- tetragonal BaPt$_{2}$Zn$_{4}$ [P4$_{2}$/mnm, no. 136]: ML-r2SCAN least unscreened plasma energy over polarisations 4.36 eV
- tetragonal Sr$_{5}$Pd$_{4}$Al [P4/mmm, no. 123]: ML-r2SCAN least unscreened plasma energy over polarisations 2.76 eV
- hexagonal Y$_{3}$FeGa$_{3}$Sn$_{2}$ [P$\bar{6}$2m, no. 189]: ML-r2SCAN least unscreened plasma energy over polarisations 1.27 eV
- triclinic Ca$_{3}$MgCu$_{6}$Si$_{6}$ [P$\bar{1}$, no. 2]: ML-r2SCAN least unscreened plasma energy over polarisations 4.05 eV
- tetragonal ZrTiPd [P4/mmm, no. 123]: ML-r2SCAN least unscreened plasma energy over polarisations 3.66 eV
- Nb2Sc2N3 [C2/m]: ML-r2SCAN least unscreened plasma energy over polarisations 2.64 eV
- hexagonal ScAgAu$_{2}$Ga$_{2}$ [P$\bar{6}$m2, no. 187]: ML-r2SCAN least unscreened plasma energy over polarisations 4.82 eV
- orthorhombic ZrAg [Pmma, no. 51]: ML-r2SCAN least unscreened plasma energy over polarisations 3.47 eV
- ULa4Br5 [C2/m, #12]: ML-r2SCAN+rVV10 least unscreened plasma energy over polarisations 1.17 eV
- Sc2Ir2MgSn3 [Cm]: ML-r2SCAN least unscreened plasma energy over polarisations 2.68 eV
- Nd2Ga7Co2BiRh [R3m]: ML-r2SCAN least unscreened plasma energy over polarisations 1.89 eV
- rhombohedral NiPd$_{3}$Ge$_{4}$ [R3, no. 146]: ML-r2SCAN least unscreened plasma energy over polarisations 4.11 eV
- hexagonal Ca$_{5}$Al$_{3}$O$_{12}$ [P$\bar{6}$2m, no. 189]: ML-r2SCAN least unscreened plasma energy over polarisations 0.32 eV
- tetragonal Ca$_{14}$La$_{7}$Al$_{28}$Pd$_{14}$Au$_{3}$ [P4/mmm, no. 123]: ML-r2SCAN least unscreened plasma energy over polarisations 1.59 eV
- orthorhombic Sc$_{4}$MoN$_{4}$ [Cmcm, no. 63]: ML-r2SCAN least unscreened plasma energy over polarisations 1.49 eV
- Ta6Ru5In [Immm]: ML-r2SCAN least unscreened plasma energy over polarisations 2.60 eV
- Ga3Co [P4/mmm]: ML-r2SCAN least unscreened plasma energy over polarisations 3.98 eV
- tetragonal Y$_{6}$Zn$_{6}$B$_{3}$Pd$_{8}$Rh$_{4}$ [I4/mmm, no. 139]: ML-r2SCAN least unscreened plasma energy over polarisations 2.43 eV
- orthorhombic Y$_{6}$Mg$_{2}$Al$_{3}$In$_{3}$ [Amm2, no. 38]: ML-r2SCAN least unscreened plasma energy over polarisations 1.99 eV
- orthorhombic CaNi$_{5}$Al$_{7}$ [Imm2, no. 44]: ML-r2SCAN least unscreened plasma energy over polarisations 2.58 eV
- monoclinic Ca$_{8}$Ir$_{2}$Ag [Cm, no. 8]: ML-r2SCAN least unscreened plasma energy over polarisations 2.00 eV
- monoclinic Co$_{2}$NiPdSe$_{8}$ [C2/m, no. 12]: ML-r2SCAN+rVV10 least unscreened plasma energy over polarisations 2.52 eV
- trigonal CaTiMn$_{4}$Ga$_{3}$ [P$\bar{3}$m1, no. 164]: ML-r2SCAN least unscreened plasma energy over polarisations 1.87 eV
- MnFeB2 [Pmc21]: ML-r2SCAN least unscreened plasma energy over polarisations 3.29 eV